Machine-learning estimates, not calculations

We ran ML-estimated r2SCAN+rVV10 on a film of B2 YbIn(100) on orthorhombic perovskite GdGaO$_{3}$(001) (remark: this method failed a lab check: work of separation) and found that its separation work is 1.59 J m⁻².
We ran ML-estimated r2SCAN+rVV10 on a film of tetragonal Ta$_{2}$B(101) on hexagonal Ti(0001) and found that its separation work is 4.82 J m⁻².
When a film of hexagonal ZrNi$_{3}$(10-10) on tetragonal GeO$_{2}$(101) is calculated with ML-estimated r2SCAN+rVV10 (remark: this method failed a lab check: work of separation), the separation work is 2.83 J m⁻².
When a film of cubic LiZn(100) on tetragonal TbPO$_{4}$(110) is calculated with ML-estimated r2SCAN+rVV10 (remark: this method failed a lab check: work of separation), the separation work is 0.98 J m⁻².